Estimated by a model fitted to DFT

{"compound": "Co₂Si(100) (Pnma)/Nb₃B₄(001) (Immm) junction", "method": "ML-estimated r2SCAN+rVV10", "W_sep [J/m²]": 5.86}
{"compound": "PdCoO₂(011̄2) (R3̄m)/Ag(111) (Fm3̄m) junction", "method": "ML-estimated r2SCAN+rVV10", "W_sep [J/m²]": 1.61}
{"compound": "Nd₂O₂Te(103) (I4/mmm)/Bi₂O₂Se(103) (I4/mmm) junction", "method": "ML-estimated r2SCAN+rVV10", "W_sep [J/m²]": 1.33}
{"compound": "ZnF₂(100) (P4₂/mnm)/BiO₂(111) (C2/c) junction", "method": "ML-estimated r2SCAN+rVV10", "W_sep [J/m²]": 1.14}
{"compound": "Cr(110) (Im3̄m)/Pd₇Se₂(101̄) (P2₁/c) junction", "method": "ML-estimated r2SCAN+rVV10", "W_sep [J/m²]": 3.81}
{"compound": "P4/nmm NdOBr(001) on Pnma PrScO3(101)", "method": "ML-estimated r2SCAN+rVV10", "W_sep [J/m²]": 0.61}
{"compound": "P63/mmc Ti3SiC2(0001) on Cmcm Nb2B3(010)", "method": "ML-estimated r2SCAN+rVV10", "W_sep [J/m²]": 4.24}
{"compound": "CuAlS₂(101) (I4̄2d)/SrF₂(110) (Fm3̄m) junction", "method": "ML-estimated r2SCAN+rVV10", "W_sep [J/m²]": 0.87}
{"compound": "VN(100) (Fm3̄m)/CdSnP₂(100) (I4̄2d) junction", "method": "ML-estimated r2SCAN+rVV10", "remark": "this method failed a lab check: work of separation", "W_sep [J/m²]": 0.72}
{"compound": "Pm-3m HoTl(110) on I41md NbAs(103)", "method": "ML-estimated r2SCAN+rVV10", "W_sep [J/m²]": 2.15}
{"compound": "RuSi(110) (P2₁3)/Ca₃AsN(100) (Pnma) junction", "method": "ML-estimated r2SCAN+rVV10", "W_sep [J/m²]": 2.23}
{"compound": "ZrSi(111) (Cmcm)/TbHg(100) (Pm3̄m) junction", "method": "ML-estimated r2SCAN+rVV10", "W_sep [J/m²]": 2.55}
{"compound": "I4/mcm V5Si3(100) on P63/mmc LiO(10-12)", "method": "ML-estimated r2SCAN+rVV10", "remark": "this method failed a lab check: work of separation", "W_sep [J/m²]": 6.44}
{"compound": "GaAs(110) (F4̄3m)/VFeSb(100) (F4̄3m) junction", "method": "ML-estimated r2SCAN+rVV10", "W_sep [J/m²]": 1.57}
{"compound": "P-62m TaN(10-10) on Pnma Ru2Si(001)", "method": "ML-estimated r2SCAN+rVV10", "W_sep [J/m²]": 4.22}
{"compound": "Ta(100) (Im3̄m)/PdHg(101) (P4/mmm) junction", "method": "ML-estimated r2SCAN+rVV10", "W_sep [J/m²]": 3.34}
{"compound": "I4/mmm BaO2(001) on Fd-3m Si(110)", "method": "ML-estimated r2SCAN+rVV10", "W_sep [J/m²]": 2.92}
{"compound": "TaN(100) (Fm3̄m)/Rb₂PtS₂(011) (Immm) junction", "method": "ML-estimated r2SCAN+rVV10", "remark": "this method failed a lab check: work of separation", "W_sep [J/m²]": 0.68}
{"compound": "HfN(100) (Fm3̄m)/CsH(110) (Fm3̄m) junction", "method": "ML-estimated r2SCAN+rVV10", "remark": "this method failed a lab check: work of separation", "W_sep [J/m²]": 0.86}
{"compound": "VN(100) (Fm3̄m)/PbF₂(111) (Fm3̄m) junction", "method": "ML-estimated r2SCAN+rVV10", "remark": "this method failed a lab check: work of separation", "W_sep [J/m²]": 0.76}
{"compound": "NdSe(100) (Fm3̄m)/WC(101̄0) (P6̄m2) junction", "method": "ML-estimated r2SCAN+rVV10", "W_sep [J/m²]": 2.79}
{"compound": "Nb₃B₄(001) (Immm)/Ta₃Al₂C(100) (P4₁32) junction", "method": "ML-estimated r2SCAN+rVV10", "W_sep [J/m²]": 5.26}
{"compound": "NdTe(100) (Fm3̄m)/CdZnTe₂(001) (P4̄m2) [zincblende (100)] junction", "method": "ML-estimated r2SCAN+rVV10", "remark": "this method failed a lab check: work of separation", "W_sep [J/m²]": 0.86}
{"compound": "C2/c Ta6S(100) on P63/mmc Ti(0001)", "method": "ML-estimated r2SCAN+rVV10", "W_sep [J/m²]": 4.12}